Estimated by a model fitted to DFT

| compound | theory | remark | result |
|---|---|---|---|
| Im-3m Ta(110) on Pm-3m PrCd(110) | ML-predicted r2SCAN+rVV10 | - | ideal work of separation (W$_{sep}$) 2.82 J m-2 |
| LaCd(100) on top of MgTe(11$\bar{2}$0) | ML-predicted r2SCAN+rVV10 | this method failed a lab check: work of separation | ideal work of separation (W$_{sep}$) 1.26 J m-2 |
| ThIr$_5$(0001) on top of VRh$_3$(100) | ML-predicted r2SCAN+rVV10 | - | ideal work of separation (W$_{sep}$) 5.82 J m-2 |
| CoAl(110) on Sr-ended SrSnO3(010) (orthorhombic perovskite structure) | ML-predicted r2SCAN+rVV10 | this method failed a lab check: a work of adhesion's change between two substrates | separation work 0.97 J m-2 |
| Pbcn V2C(110) on P21/m ZrS3(001) | ML-predicted r2SCAN+rVV10 | this method failed a lab check: work of separation | ideal work of separation (W$_{sep}$) 4.32 J m-2 |
| fcc Co(111) on top of WC(10$\bar{1}$1) | ML-predicted r2SCAN+rVV10 | - | ideal work of separation (W$_{sep}$) 4.59 J m-2 |
| CaZrO$_3$(010) on top of NaYS$_2$(10$\bar{1}$4) | ML-predicted r2SCAN+rVV10 | - | ideal work of separation (W$_{sep}$) 1.69 J m-2 |
| Pnma Ir3Si4(100) on F-43m CuBr(100) | ML-predicted r2SCAN+rVV10 | this method failed a lab check: work of separation | ideal work of separation (W$_{sep}$) 1.36 J m-2 |
| NbAs(001) on top of IrO$_2$(110) | ML-predicted r2SCAN+rVV10 | - | ideal work of separation (W$_{sep}$) 4.26 J m-2 |
| PrPt$_2$(100) on top of Cu$_2$HgSiTe$_4$(001) | ML-predicted r2SCAN+rVV10 | this method failed a lab check: work of separation | ideal work of separation (W$_{sep}$) 2 J m-2 |
| VN(100) on top of SrAl$_4$O$_7$(100) | ML-predicted r2SCAN+rVV10 | this method failed a lab check: work of separation | ideal work of separation (W$_{sep}$) 0.78 J m-2 |
| CaAl$_4$O$_7$(100) on top of Be$_2$C(111) | ML-predicted r2SCAN+rVV10 | - | ideal work of separation (W$_{sep}$) 0.94 J m-2 |
| HfTe$_5$(010) on top of hexagonal CdS(0001)B | ML-predicted r2SCAN+rVV10 | this method failed a lab check: work of separation | ideal work of separation (W$_{sep}$) 0.32 J m-2 |
| Fm-3m VN(100) on P63/mmc CrSb(0001) | ML-predicted r2SCAN+rVV10 | - | ideal work of separation (W$_{sep}$) 2.2 J m-2 |
| film of Ru(0001) on ZrO$_2$(111) (baddeleyite type) | ML-predicted r2SCAN+rVV10 | this method failed a lab check: a work of adhesion's change between two substrates | separation work 1.53 J m-2 |
| NbO(100) on top of Zr$_2$Ni(101) | ML-predicted r2SCAN+rVV10 | - | ideal work of separation (W$_{sep}$) 3.31 J m-2 |
| Pd$_2$Si(11$\bar{2}$1) on top of Mo$_5$Ge$_3$(101) | ML-predicted r2SCAN+rVV10 | - | ideal work of separation (W$_{sep}$) 3.36 J m-2 |
| BaO$_2$H$_2$(001) on top of YF$_3$(101) | ML-predicted r2SCAN+rVV10 | - | ideal work of separation (W$_{sep}$) 0.89 J m-2 |
| In(001) on top of BAs(100) | ML-predicted r2SCAN+rVV10 | this method failed a lab check: work of separation | ideal work of separation (W$_{sep}$) 1.86 J m-2 |
| CoPt(101) on top of Pd$_2$B(101) | ML-predicted r2SCAN+rVV10 | - | ideal work of separation (W$_{sep}$) 3.3 J m-2 |
| NdMg$_2$(111) on top of cubic GaN(111)A | ML-predicted r2SCAN+rVV10 | this method failed a lab check: work of separation | ideal work of separation (W$_{sep}$) 3.37 J m-2 |
| ZnSe(110) on top of BiInO$_3$(100) | ML-predicted r2SCAN+rVV10 | - | ideal work of separation (W$_{sep}$) 1 J m-2 |
| V$_2$C(110) on top of RuAl(110) | ML-predicted r2SCAN+rVV10 | - | ideal work of separation (W$_{sep}$) 4.85 J m-2 |
| NaLuS$_2$(0001) on top of Na$_2$S(111) | ML-predicted r2SCAN+rVV10 | - | ideal work of separation (W$_{sep}$) 0.66 J m-2 |
| P63/mmc Ti3Al(10-10) on Pnma TlF3(010) | ML-predicted r2SCAN+rVV10 | this method failed a lab check: work of separation | ideal work of separation (W$_{sep}$) 7.58 J m-2 |
| TiSe$_2$(0001) on top of MgPSe$_3$(0001) | ML-predicted r2SCAN+rVV10 | this method failed a lab check: work of separation | ideal work of separation (W$_{sep}$) 0.3 J m-2 |
| P42/mnm TaO2(100) on I-4 Ti3Ge(101) | ML-predicted r2SCAN+rVV10 | - | ideal work of separation (W$_{sep}$) 2.68 J m-2 |
| Pnma LaFeO3(100) on P21/c Ca3WO6(010) | ML-predicted r2SCAN+rVV10 | - | ideal work of separation (W$_{sep}$) 2.72 J m-2 |
| NbIr$_3$(100) on top of Pd$_3$Te$_2$(010) | ML-predicted r2SCAN+rVV10 | - | ideal work of separation (W$_{sep}$) 3.65 J m-2 |
| TiRu(110) on top of Ni(110) | ML-predicted r2SCAN+rVV10 | - | ideal work of separation (W$_{sep}$) 5.07 J m-2 |
| BaB$_2$Se$_6$(001) on top of Li$_2$Te(110) | ML-predicted r2SCAN+rVV10 | - | ideal work of separation (W$_{sep}$) 0.29 J m-2 |
| Pb(111) on B-ended AlB2(0001) (aluminium diboride structure) | ML-predicted r2SCAN+rVV10 | this method has passed no lab check, and failed one on pairs that react | separation work 1.33 J m-2 |